* RbKLiAlF6 (R-3m): ML-r²SCAN electron band mass 0.6 mₑ
* VYCr2O6 (P1): ML-r2SCAN+U electron band mass 10 mₑ
* Ba₄O₉Sb₂ (No. 176): ML-r²SCAN electron band mass 0.5 mₑ
* magnesium tin osmium oxide (MgSnOsO₆) (No. 7): ML-r²SCAN electron band mass 4 mₑ
* Cs₂LiYCl₆ (CLYC) (No. 225): ML-r2SCAN+rVV10 electron band mass 2.1 mₑ
* Co3Cr4(PO4)6 (P-1): ML-r²SCAN electron band mass 7 mₑ
* Ba₃S₅Si (No. 62): ML-r2SCAN+rVV10 electron band mass 1.0 mₑ
* Ba₂KO₁₂Pb₂Sb₃ (No. 149): ML-r²SCAN electron band mass 0.5 mₑ